Estimated by a model fitted to DFT

Q: What does ML-predicted DFT-HSE06 give for a tin–arsenic defect pair ($\mathrm{Sn_{Ga}}$–$\mathrm{As_{O}}$) in β-Ga$_2$O$_3$ (C2/m)?
A: The complex binding energy ($\mathrm{As_{O}}^{0}$ + $\mathrm{Sn_{Ga}}^{1+}$ ⇌ ($\mathrm{As_{O}}$-$\mathrm{Sn_{Ga}}$)$^{1+}$, isolated defects minus complex) is 0 eV.

Task: estimate the estimated DFT-HSE06 result for a sulfur–carbon defect pair ($\mathrm{S_{Ge}}$–$\mathrm{C_{Ge}}$) in zinc-blende SiGe (an ordered alloy).
Answer: complex binding energy (p-type limit, E$_F$ = E$_v$, isolated defects minus complex) -0.02 eV

Task: estimate the estimated DFT-HSE06 result for a cobalt–arsenic defect pair ($\mathrm{Co_{Si}}$–$\mathrm{As_{Si}}$) in 4H-SiC.
Answer: complex binding energy ($\mathrm{As_{Si}}^{1+}$ + $\mathrm{Co_{Si}}^{2-}$ ⇌ ($\mathrm{As_{Si}}$-$\mathrm{Co_{Si}}$)$^{1-}$, isolated defects minus complex) 0.82 eV

Q: What does surrogate DFT-HSE06 give for an iron–phosphorus defect pair ($\mathrm{Fe_{i}}$–$\mathrm{P_{Si}}$) in Si?
A: The complex binding energy ($\mathrm{P_{Si}}^{1+}$ + $\mathrm{Fe_{i}}^{0}$ + e⁻ ⇌ ($\mathrm{P_{Si}}$-$\mathrm{Fe_{i}}$)$^{0}$, isolated defects minus complex) is 0.01 eV.

Task: estimate the surrogate DFT-HSE06 result for a tungsten–barium defect pair ($\mathrm{W_{Hf}}$–$\mathrm{Ba_{Hf}}$) in ferroelectric orthorhombic HfO$_2$.
Answer: complex binding energy ($\mathrm{Ba_{Hf}}^{2-}$ + $\mathrm{W_{Hf}}^{1-}$ ⇌ ($\mathrm{Ba_{Hf}}$-$\mathrm{W_{Hf}}$)$^{3-}$, isolated defects minus complex) -0.07 eV

Task: estimate the ML-DFT-HSE06 result for a hafnium–boron defect pair ($\mathrm{Hf_{Si}}$–$\mathrm{B_{Si}}$) in α-quartz SiO$_2$.
Answer: complex binding energy ($\mathrm{B_{Si}}^{1-}$ + $\mathrm{Hf_{Si}}^{0}$ ⇌ ($\mathrm{B_{Si}}$-$\mathrm{Hf_{Si}}$)$^{1-}$, isolated defects minus complex) 0.31 eV

Q: What does ML-DFT-HSE06 give for a nickel–barium defect pair ($\mathrm{Ni_{i}}$–$\mathrm{Ba_{B}}$) in hexagonal BN?
A: The complex binding energy (neutral defects, isolated defects minus complex) is 2.8 eV.

Task: estimate the ML-predicted DFT-HSE06 result for Na on W's site next to Ta on W's site in 2H-WSe2 (P63/mmc).
Answer: complex binding energy ($\mathrm{Na_{W}}^{2-}$ + $\mathrm{Ta_{W}}^{1-}$ ⇌ ($\mathrm{Na_{W}}$-$\mathrm{Ta_{W}}$)$^{3-}$, isolated defects minus complex) -0.55 eV